Estimates for ideal, clean interfaces

1. cubic ZrOS(100) on cubic RbAu(100): ML-predicted r²SCAN+rVV10 work of separation 1.4 J/m²
2. monoclinic MoTe2(001) on tetragonal W5Si3(101): ML-predicted r²SCAN+rVV10 work of separation 1.2 J/m²
3. hexagonal SrPd5(10-10) on cubic SrPd2(100): ML-predicted r²SCAN+rVV10 work of separation 2.7 J/m²
4. Fm-3m Pd(100) on I-42d ZnSnAs2(110): ML-predicted r²SCAN+rVV10 (remark: this method failed a lab check: work of separation) work of separation 3 J/m²
5. hexagonal Os(10-11) on cubic YIr2(111): ML-predicted r²SCAN+rVV10 work of separation 4.6 J/m²
6. hexagonal Sr(0001) on rhombohedral LaCuO2(11-20): ML-predicted r²SCAN+rVV10 (remark: this method failed a lab check: work of separation) work of separation 0.8 J/m²
7. hexagonal TaS2(0001) on orthorhombic Ir2Si(100): ML-predicted r²SCAN+rVV10 work of separation 1.9 J/m²
8. tetragonal CoPt(001) on cubic V(100): ML-predicted r²SCAN+rVV10 work of separation 4.8 J/m²
9. orthorhombic Bi2TeO6(110) on tetragonal ZnCN2(100): ML-predicted r²SCAN+rVV10 work of separation 1.1 J/m²
10. RuSi(110) covered by Li(110): ML-predicted r²SCAN+rVV10 (remark: this method has passed no lab check, and failed one on pairs that react) work of separation 2.1 J/m²
11. monoclinic Cu6Sn5(100) on cubic MgTe2(110): ML-predicted r²SCAN+rVV10 (remark: this method failed a lab check: work of separation) work of separation 1.1 J/m²
12. orthorhombic SrCaGe(100) on cubic RuSi(100): ML-predicted r²SCAN+rVV10 work of separation 1.8 J/m²
13. orthorhombic Y3Ge5(001) on cubic TbAs(100): ML-predicted r²SCAN+rVV10 work of separation 1.2 J/m²
14. I-42m Cu2ZnSiTe4(110) on Immm RbO(001): ML-predicted r²SCAN+rVV10 work of separation 0.4 J/m²
15. Fm-3m ScAs(100) on Pm-3m LuPd(110): ML-predicted r²SCAN+rVV10 work of separation 1.7 J/m²
16. cubic ScSe(100) on cubic Pt(100): ML-predicted r²SCAN+rVV10 work of separation 3.6 J/m²
17. tetragonal TlInTe2(110) on orthorhombic MgB4(001): ML-predicted r²SCAN+rVV10 work of separation 1.3 J/m²
18. P63/mmc Re(0001) on P21/m NbSe3(10-1): ML-predicted r²SCAN+rVV10 work of separation 1.6 J/m²
19. hexagonal K3Sb(0001) on orthorhombic KAuO2(001): ML-predicted r²SCAN+rVV10 work of separation 0.6 J/m²
20. cubic Cr(100) on cubic AgSbF6(100): ML-predicted r²SCAN+rVV10 (remark: this method failed a lab check: work of separation) work of separation 3.2 J/m²
21. tetragonal FePt(100) on cubic SrTiO3(100): ML-predicted r²SCAN+rVV10 (remark: this method failed a lab check: work of separation) work of separation 2.3 J/m²
22. Fd-3m ZnAl2O4(110) on Cc BiScO3(010): ML-predicted r²SCAN+rVV10 work of separation 2.2 J/m²
23. monoclinic TaSb2(10-1) on cubic KF(100): ML-predicted r²SCAN+rVV10 (remark: this method failed a lab check: work of separation) work of separation 0.2 J/m²
24. TiB(101) covered by Cu(111): ML-predicted r²SCAN+rVV10 (remark: this method has passed no lab check, and failed one on pairs that react) work of separation 3.1 J/m²